# Machine-learning estimates for real and hypothetical materials (not first-principles results)

crystal & theory & remark & W_sep [J m-2] \\
\hline
cubic ZrO2(111) deposited on cubic BaS(100) & ML-r2SCAN+rVV10 & this method failed a lab check & 0.57 \\
rhombohedral PdCoO2(0001) deposited on hexagonal NbN(10-10) & ML-r2SCAN+rVV10 & this method failed a lab check & 3.99 \\
Im-3m Nb(110) on R-3m KLuS2(0001) & ML-r2SCAN+rVV10 & this method failed a lab check & 0.31 \\
orthorhombic NiGe(011) deposited on monoclinic Zn2V2O7(110) & ML-r2SCAN+rVV10 & this method failed a lab check & 0.88 \\
cubic HoS(100) deposited on cubic Si(111) & ML-r2SCAN+rVV10 & this method failed a lab check & 1.98 \\
cubic MgO(100) deposited on Sr4Al6O13(100) (I-43m), lattice match 2 & ML-r2SCAN+rVV10 & this method failed a lab check & 0.80 \\
P3121 Se(10-10) on P-3m1 ZrS2(0001) & ML-r2SCAN+rVV10 & this method failed a lab check & 0.23 \\
cubic ScPd3(100) deposited on tetragonal CuInSe2(101) & ML-r2SCAN+rVV10 & this method failed a lab check & 1.91 \\